Surrogate-model predictions

ML-r2SCAN+rVV10 predicts that Fd-3m YIr2(111) on Pm-3m VIr3(111) has a work of separation W<sub>sep</sub> of 4.24 J m-2.
ML-r2SCAN+rVV10 gives bcc W(111) grown on tetragonal WSi<sub>2</sub>(001) a work of separation W<sub>sep</sub> of 4.76 J m-2.
ML-r2SCAN+rVV10 gives hexagonal CuAlO<sub>2</sub>(11-20) grown on hexagonal K<sub>3</sub>P(0001) a work of separation W<sub>sep</sub> of 0.57 J m-2.
ML-r2SCAN+rVV10 gives tetragonal Nb<sub>4</sub>O<sub>5</sub>(201) grown on rhombohedral RbTmO<sub>2</sub>(0001) (remark: this method failed a lab check: work of separation) a work of separation W<sub>sep</sub> of 0.35 J m-2.
ML-r2SCAN+rVV10 predicts that bcc Li(100) grown on rhombohedral Y<sub>2</sub>C(10-14) has a work of separation W<sub>sep</sub> of 1.11 J m-2.
ML-r2SCAN+rVV10 predicts that cubic Ir(100) grown on tetragonal ZnGa<sub>2</sub>Se<sub>4</sub>(100) (remark: this method failed a lab check: work of separation) has a work of separation W<sub>sep</sub> of 2.58 J m-2.
ML-r2SCAN+rVV10 predicts that tetragonal ZrH<sub>2</sub>(101) grown on A-type Nd<sub>2</sub>O<sub>3</sub>(01-11) (remark: this method failed a lab check: work of separation) has a work of separation W<sub>sep</sub> of 1.24 J m-2.
ML-r2SCAN+rVV10 predicts that CrB-type TaB(010) grown on trigonal Co<sub>2</sub>AlSi<sub>2</sub>(0001) has a work of separation W<sub>sep</sub> of 4.81 J m-2.
ML-r2SCAN+rVV10 gives cubic ScAl<sub>3</sub>(100) grown on cubic CdTe(100) (remark: this method failed a lab check: work of separation) a work of separation W<sub>sep</sub> of 0.88 J m-2.
ML-r2SCAN+rVV10 gives hexagonal Ta<sub>3</sub>AlC<sub>2</sub>(0001) grown on cubic Ca(111) a work of separation W<sub>sep</sub> of 2.7 J m-2.
ML-r2SCAN+rVV10 predicts that Fm-3m Ag(100) on Cmmm Nb5B6(010) has a work of separation W<sub>sep</sub> of 2.83 J m-2.
ML-r2SCAN+rVV10 predicts that rock-salt PaN(111) grown on cubic LaPb<sub>3</sub>(111) has a work of separation W<sub>sep</sub> of 2.34 J m-2.